# Values estimated by a neural network for known or invented materials (not calculations)

At the ML-r²SCAN with HSE06 band edges level, the interface between Rh2Sn and Ge(111) (remark: this method failed a lab check) shows an electron Schottky barrier of 0.68 eV. According to ML-r²SCAN with HSE06 band edges, the interface between Ni3Si and ZnO(0001) (remark: this method failed a lab check) has an electron Schottky barrier of 0.07 eV.